Machine-learning estimates, not calculations

Cu2SnTe3 (121)/Te2SO7 (010) interface
functional: estimated r2SCAN+rVV10
remark: this method failed a lab check: work of separation
work of separation: 0.18 J/m²

Pt2Ge (10-11)/monoclinic HfO2 (11-1) interface
functional: estimated r2SCAN+rVV10
remark: this method failed a lab check: work of separation
work of separation: 1.31 J/m²

Pt3Ge (112)/NdCd (100) interface
functional: estimated r2SCAN+rVV10
work of separation: 4.19 J/m²

rock-salt NbN (100)/PdAs2 (100) interface
functional: estimated r2SCAN+rVV10
work of separation: 1.96 J/m²

YbSi2 (11-21)/tetragonal YSi2 (001) interface
functional: estimated r2SCAN+rVV10
work of separation: 1.8 J/m²

W2C (111)/Tl2PtCl6 (100) interface
functional: estimated r2SCAN+rVV10
remark: this method failed a lab check: work of separation
work of separation: 1.28 J/m²

HfB12 (111)/AcCl3 (10-10) interface
functional: estimated r2SCAN+rVV10
remark: this method failed a lab check: work of separation
work of separation: 0.49 J/m²

Cu (111)/TaO2 (101) interface
functional: estimated r2SCAN+rVV10
work of separation: 1.85 J/m²

Nb4O5 (201)/Tl (10-10) interface
functional: estimated r2SCAN+rVV10
work of separation: 0.95 J/m²

WS2 (0001)/CaIr2P2 (0001) interface
functional: estimated r2SCAN+rVV10
work of separation: 0.64 J/m²

PrMg2 (111)/LaRu2 (111) interface
functional: estimated r2SCAN+rVV10
work of separation: 2.49 J/m²

CuAu (101)/FeCo (110) interface
functional: estimated r2SCAN+rVV10
work of separation: 3.2 J/m²